# Neural-network predictions for real and hypothetical materials (not calculations)

Task: estimate the ML-HSE06 + spin-orbit coupling result for SiGe (93.75% Ge)/In₀.₁₂₅Al₀.₈₇₅P₀.₉₃₇₅Sb₀.₀₆₂₅ on a (001) Ge substrate (remark: this method failed a lab check).
Answer: barrier height for electrons going from Si₀.₀₆₂₅Ge₀.₉₃₇₅ to In₀.₁₂₅Al₀.₈₇₅P₀.₉₃₇₅Sb₀.₀₆₂₅ -0.27 eV

Task: estimate the ML-DFT-r2SCAN result for the (11-20) surface of CaY3InAu3GaZn3 (P63/mmc).
Answer: surface energy γ 1.16 J/m2

Q: What does ML-r2SCAN+rVV10 give for Au₂RuS₃ (#194)?
A: The formation energy from the elements is -0.26 eV atom⁻¹.

Q: What does ML-DFT-HSE06 give for Tl₂CoVF₆ (#139)?
A: The estimated bandgap energy is 2.85 eV.

Task: estimate the ML-DFT-r2SCAN result for Ga₄SnS₇ (#31).
Answer: effective mass of holes 2.45 mₑ

Task: estimate the ML-HSE06, on the structure from r2SCAN+U result for CoMnScSbO₆ (#146).
Answer: electronic contribution to the dielectric constant 4.41

Task: estimate the ML-r2SCAN+rVV10 result for Ba₄OSe₃ (#13) (remark: without LO-TO splitting).
Answer: maximum zone-center phonon frequency (no LO-TO splitting) 278 1/cm

Task: estimate the ML-r2SCAN+rVV10 result for amorphous Si15P22Te32Se31 (remark: a learned potential made the glass).
Answer: ΔE_form -0.06 eV atom⁻¹

Q: What does ML-r2SCAN+rVV10 give for SiO₂–Al₂O₃–P₂O₅ glass (60.1 mol% SiO₂, 23.1 mol% Al₂O₃, 16.8 mol% P₂O₅) (remark: a learned potential made the glass)?
A: The ΔE_form is -2.87 eV atom⁻¹.

Task: estimate the ML-DFT-r2SCAN result for RaCrTe2O7 (Ama2).
Answer: average linear thermal expansion coefficient at room temperature 9.0 10⁻⁶/K

Q: What does ML-DFT-r2SCAN give for HfSc₁₆TiFeBi₃ (#2)?
A: The ω_p is 1.17 eV.

Task: estimate the ML-r2SCAN+rVV10 result for a neutral S vacancy in Y8MgCd3Te8S8 (P1) (S-rich).
Answer: E_f 4.30 eV

Task: estimate the ML-DFT-HSE06 result for Ni_N in P₃N₅ (#15) (remark: further charges may be stable).
Answer: acceptor ionization energy (0/-) 2.27 eV

Task: estimate the ML-r2SCAN+rVV10 result for a RbTmS₂(101̄4)/InGaAs₂(100) [zincblende (110)] junction, lattice match 2 (remark: this method failed a lab check).
Answer: work of separation W_sep 0.54 J/m2

Task: estimate the ML-DFT-r2SCAN result for Sc₂O₃–SiO₂–TiO₂ glass (23.5 mol% Sc₂O₃, 42 mol% SiO₂, 34.6 mol% TiO₂) (remark: a learned potential made the glass).
Answer: estimated band gap E_g including band-tail states 3.26 eV

Task: estimate the ML-r2SCAN+rVV10 with HSE06 band edges result for Zr_Sc in Rb₂LiSc₃S₆ (#164) (at the allowed chemical potentials that minimize its formation energy) (remark: further charges may be stable).
Answer: defect formation enthalpy with the Fermi energy at midgap -0.62 eV